| compound | symmetry | method | εs |
|---|---|---|---|
| Ag2AsB2S10Sm2Tl | P21 | ML-r²SCAN and PBEsol+U | 14 |